Rough figures, taken from calculations and perturbed at random

Q: What does approximate DFT-HSE06 give for an Y dopant on a Hf site paired with a La dopant on a Hf site in baddeleyite-type HfO2 (remark: the host may rearrange around La_Hf–Y_Hf(+1); a lower state of La_Hf–Y_Hf(+1) may be missing; the host may rearrange around La_Hf(+1))?
A: The binding energy (positive if they attract) (La_Hf(+1) + Y_Hf(0) → La_Hf–Y_Hf(+1)) is 1.12 eV.

Q: What does approximate DFT-HSE06 give for a H interstitial paired with a C monovacancy in 4H-CSi in P63mc?
A: The transition level below conduction band (+1/0) is 0.53 eV.

Q: What does approximate DFT-HSE06 give for Hf on Al's site next to a vacancy of Al in α-Al2O3 in R-3c (remark: v_Al can rearrange into a lower defect)?
A: The binding energy (positive if they attract) (Hf_Al(+1) + v_Al(0) → Hf_Al–v_Al(+1)) is 0.96 eV.

Task: estimate the approximate DFT-HSE06 result for a N dopant on an O site paired with a C dopant on an O site in quartz (O2Si) in P3221 (remark: C_O–N_O(+3) may not be converged; the host may rearrange around C_O–N_O(+3)).
Answer: binding energy (positive if they attract) (C_O(+2) + N_O(+1) → C_O–N_O(+3)) 2.89 eV

Q: What does approximate DFT-HSE06 give for Sb on a lattice site paired with As on a lattice site in Ge?
A: The binding energy (positive if they attract) (Fermi level at the valence band's top) is -0.46 eV.

Task: estimate the approximate DFT-HSE06 result for an O monovacancy paired with a Hf monovacancy in HfO4Si in I41/amd.
Answer: binding energy (positive if they attract) (v_Hf(-2) + v_O(+2) → v_Hf–v_O(0)) 3.07 eV

Q: What does approximate DFT-HSE06 give for an In monovacancy paired with a S dopant on a P site in InP (remark: S_P–v_In can rearrange into a lower defect; v_In(0) can rearrange into a lower defect; the host may rearrange around v_In(0); v_In can rearrange into a lower defect)?
A: The binding energy (positive if they attract) (between neutral defects) is 1.79 eV.

Q: What does approximate DFT-HSE06 give for a Ga dopant on a Hf site in ordered Hf0.5Zr0.5O2 in Pc (ordered alloy structure) (remark: some electrons of Ga_Hf(-3) may be the host's own; the host may rearrange around Ga_Hf(-3))?
A: The transition level above valence band (-1/-3) is 5.28 eV.

Task: estimate the approximate DFT-r2SCAN result for the In–vacancy pair moving on the C sublattice in C in Fd-3m (diamond-cubic, charge state -2, unpaired electrons: 1) (remark: r2SCAN's barrier changed by -0.86 eV from the smaller supercell to the larger, so it may not be converged in the cell's size).
Answer: migration barrier (in all three dimensions) 9.36 eV

Q: What does approximate DFT-HSE06 give for interstitial Cl diffusion in GaSb (charge state -1)?
A: The migration barrier (in all three dimensions) is 1.15 eV.

Q: What does approximate DFT-HSE06 give for the Ti–vacancy pair moving on the Ge sublattice in GeO2 in P42/mnm (rutile, charge state -4)?
A: The migration barrier (along [0 0 1]) is 3.7 eV.

Q: What does approximate DFT-HSE06 give for an O interstitial paired with a C dopant on a Si site in beta-N4Si3 in P63/m (remark: some electrons of C_Si–O_i(-6) may be the host's own; C_Si–O_i(-6) may not be converged; C_Si–O_i can rearrange into a lower defect; C_Si(-4) can rearrange into a lower defect; some electrons of C_Si(-4) may be the host's own; C_Si(-4) may not be converged; the host may rearrange around O_i(-2))?
A: The binding energy (positive if they attract) (C_Si(-4) + O_i(-2) → C_Si–O_i(-6)) is -1.17 eV.

Q: What does approximate DFT-HSE06 give for a S dopant on an O site paired with a Be dopant on a Ga site in monoclinic Ga2O3?
A: The transition level above valence band (+1/-1) is 1.4 eV.

Task: estimate the approximate DFT-HSE06 result for Zn on a lattice site paired with N on a lattice site in Si.
Answer: binding energy (positive if they attract) (between neutral defects) 1.7 eV

Task: estimate the approximate DFT-HSE06 result for a Si dopant on a Ga site paired with a Sc dopant on a Ga site in GaN.
Answer: binding energy (positive if they attract) (Sc_Ga(0) + Si_Ga(+1) → Sc_Ga–Si_Ga(+1)) 0.11 eV

Task: estimate the approximate DFT-r2SCAN result for interstitial N diffusion in Cu2O in Pn-3m (cuprite, charge state -1) (remark: At the lowest form the closed shell isn't the lowest electronic state; In HSE06 the form with 2 unpaired electrons is 0.26 eV lower, and its own barrier is 1.32 eV).
Answer: migration barrier (in all three dimensions) 1.13 eV

Q: What does approximate DFT-r2SCAN give for the F–vacancy pair moving on the N sublattice in NZr in Fm-3m (rock-salt)?
A: The migration barrier (in all three dimensions) is 2.55 eV.